Machine-learning estimates, not calculations

Formula  Method  Remark  Result
TiTe2(0001)/TaSe3(001) interface  estimated r2SCAN+rVV10  -  work of interfacial separation 0.27 J m-2
Na(111)/TbMg(110) interface  estimated r2SCAN+rVV10  -  work of interfacial separation 0.67 J m-2
ZrW2(111)/Ni(111) interface  estimated r2SCAN+rVV10  -  work of interfacial separation 5.06 J m-2
KCl(110)/CdTe(100) interface  estimated r2SCAN+rVV10  -  work of interfacial separation 0.41 J m-2
P-6m2 WC(10-10) on P42/mnm Ti2N(111)  estimated r2SCAN+rVV10  -  work of interfacial separation 5.24 J m-2
Re(0001) on MgO(001) (rock salt structure)  estimated r2SCAN+rVV10  this method failed a lab check: a work of adhesion's change between two substrates  work of separation (WoS) 0.94 J m-2
Zr2InN(0001)/ZnSe2(110) interface  estimated r2SCAN+rVV10  this method failed a lab check: work of separation  work of interfacial separation 3.67 J m-2
Pbcn FeAl3Si2(110) on P63/mmc Lu(10-11)  estimated r2SCAN+rVV10  -  work of interfacial separation 3.02 J m-2
YPt3(110)/NbTe2(20-1) interface  estimated r2SCAN+rVV10  -  work of interfacial separation 1.88 J m-2
CaAg(001)/Li3As(0001) interface  estimated r2SCAN+rVV10  this method failed a lab check: work of separation  work of interfacial separation 0.89 J m-2
ThO2(110) (fluorite structure)/Rh(001) interface  estimated r2SCAN+rVV10  this method failed a lab check: a work of adhesion's change between two substrates  work of separation (WoS) 1.62 J m-2
TmIn3(110)/cubic C(100) interface  estimated r2SCAN+rVV10  this method failed a lab check: work of separation  work of interfacial separation 3.58 J m-2
LaS(100)/Ba2ZrO4(110) interface  estimated r2SCAN+rVV10  this method failed a lab check: work of separation  work of interfacial separation 1.01 J m-2
NbO(110)/Cr(100) interface  estimated r2SCAN+rVV10  -  work of interfacial separation 1.94 J m-2
Ta5B6(010)/monoclinic BiVO4(010) interface  estimated r2SCAN+rVV10  this method failed a lab check: work of separation  work of interfacial separation 1.67 J m-2
YH2(110)/LaZn(100) interface  estimated r2SCAN+rVV10  -  work of interfacial separation 1.56 J m-2
ThTe(110)/HfW2(110) interface  estimated r2SCAN+rVV10  -  work of interfacial separation 3.2 J m-2
LaInO3(001)/SrHfO3(001) interface  estimated r2SCAN+rVV10  -  work of interfacial separation 3.09 J m-2
Y5Ge3(10-10)/TiC(100) interface  estimated r2SCAN+rVV10  -  work of interfacial separation 2.14 J m-2
NaHF2(01-12)/RbLaS2(10-11) interface  estimated r2SCAN+rVV10  -  work of interfacial separation 0.37 J m-2
MnBi(10-10)/Ba2ZnN2(110) interface  estimated r2SCAN+rVV10  this method failed a lab check: work of separation  work of interfacial separation 0.8 J m-2
Nb3S4(10-10)/TcP3(100) interface  estimated r2SCAN+rVV10  this method failed a lab check: work of separation  work of interfacial separation 1.61 J m-2
ZrGe2(021)/MgPd(100) interface  estimated r2SCAN+rVV10  -  work of interfacial separation 2.84 J m-2
Ba2In2O5(100)/PbZrO3(001) interface  estimated r2SCAN+rVV10  -  work of interfacial separation 2.12 J m-2
TbZn(100)/TmAu(110) interface  estimated r2SCAN+rVV10  -  work of interfacial separation 2.4 J m-2
Pnma Fe3C(110) on P6/mmm TaB2(10-11)  estimated r2SCAN+rVV10  -  work of interfacial separation 3.6 J m-2
F-43m GaP(100) on Pm-3m K3AuO(110)  estimated r2SCAN+rVV10  -  work of interfacial separation 0.99 J m-2
Pm-3m TmMg(110) on Pnnm Zr2Se(110)  estimated r2SCAN+rVV10  -  work of interfacial separation 2.3 J m-2
PdCoO2(01-12)/PrOCl(001) interface  estimated r2SCAN+rVV10  this method failed a lab check: work of separation  work of interfacial separation 0.5 J m-2
B-terminated MgB2(10−14) (aluminium diboride structure)/Cd(0001) interface  estimated r2SCAN+rVV10  this method has passed no lab check, and failed one on pairs that react  work of separation (WoS) 1.17 J m-2
NiPS3(001)/CaI2(0001) interface  estimated r2SCAN+rVV10  -  work of interfacial separation 0.19 J m-2
P213 RhSi(100) on I4/mcm Mo5Si3(100)  estimated r2SCAN+rVV10  -  work of interfacial separation 4.12 J m-2